# Predictions of a model fitted to DFT for possibly hypothetical materials (not first-principles results)

formula; symmetry; theory; max. longitudinal piezo voltage constant g [mV m/N]
Zr3Si2GeTe12; P21; ML-r²SCAN+rVV10 and r²SCAN; 61
SrZr2O5; No. 5; ML-r2SCAN; 38
BaCoSeO6; No. 5; ML-r²SCAN+U and HSE06; 32
SrZnSe2O7; No. 40; ML-r2SCAN; 63
Y3Po4BiBr4; P1; ML-r²SCAN+rVV10 and r²SCAN; 80
CaZn4Te4Se; No. 44; ML-r²SCAN+rVV10 and r²SCAN; 36
SrLaAl3SbTeAs3; No. 5; ML-r²SCAN+rVV10 and r²SCAN; 23
V6Zn5SnS16; No. 3; ML-r2SCAN; 21
K2RbAsO4; I-4m2; ML-r²SCAN+rVV10 and r²SCAN; 161
ScZrNi2In2; No. 40; ML-r2SCAN; 25
AuHf15O32; No. 1; ML-r2SCAN; 21
ScNbFe2Sn2; R3m; ML-r2SCAN; 31
Sr2Ni4P2O11; No. 95; ML-PBEsol+U; 7
MgInAlTe3Se; P1; ML-r²SCAN+rVV10 and r²SCAN; 55
Mg3Zn2Cd9Hg6Te20; No. 82; ML-r²SCAN+rVV10 and r²SCAN; 24
VPO4; No. 109; ML-r²SCAN+U and HSE06; 24